Estimates for ideal, clean interfaces

Task: estimate the ML-r2SCAN+rVV10 result for PdGe(011) covered by NbIr(101).
Answer: work of separation (WoS) 2.9 J m⁻²

Q: What does ML-r2SCAN+rVV10 give for Nb$_2$C(100) covered by Mn$_5$Ge$_3$(10$\bar{1}$0)?
A: The work of separation (WoS) is 3.12 J m⁻².

Task: estimate the ML-r2SCAN+rVV10 result for Ag$_2$SiS$_3$(001) covered by LuNbO$_4$(110).
Answer: work of separation (WoS) 0.68 J m⁻²

Task: estimate the ML-r2SCAN+rVV10 result for a film of Mo(110) on IrSi(011) (remark: this method has passed no lab check, and failed one on pairs that react).
Answer: interfacial cleavage energy 4.19 J m⁻²

Q: What does ML-r2SCAN+rVV10 give for Pna21 MgSiN2(010) on R-3c RhF3(01-12)?
A: The work of separation (WoS) is 2.71 J m⁻².

Task: estimate the ML-r2SCAN+rVV10 result for RhF$_3$(01$\bar{1}$2) covered by 4H SiC(11$\bar{2}$0).
Answer: work of separation (WoS) 2.94 J m⁻²

Q: What does ML-r2SCAN+rVV10 give for NaCl(100) covered by YAg(110) (remark: this method failed a lab check: work of separation)?
A: The work of separation (WoS) is 0.41 J m⁻².

Task: estimate the ML-r2SCAN+rVV10 result for P63/mmc Re(0001) on P6/mmm LaZn5(0001).
Answer: work of separation (WoS) 3.88 J m⁻²

Q: What does ML-r2SCAN+rVV10 give for Fm-3m NbC(100) on Fm-3m Ni(111)?
A: The work of separation (WoS) is 3.06 J m⁻².

Task: estimate the ML-r2SCAN+rVV10 result for BaGeO$_3$(001) covered by Ru$_2$B$_3$(10$\bar{1}$2) (remark: this method failed a lab check: work of separation).
Answer: work of separation (WoS) 1.33 J m⁻²

Q: What does ML-r2SCAN+rVV10 give for Mo$_2$C(101) covered by Ta$_2$C(01$\bar{1}$1)?
A: The work of separation (WoS) is 4.31 J m⁻².

Q: What does ML-r2SCAN+rVV10 give for Sr$_2$ZnN$_2$(001) covered by MnPt(101) (remark: this method failed a lab check: work of separation)?
A: The work of separation (WoS) is 1.22 J m⁻².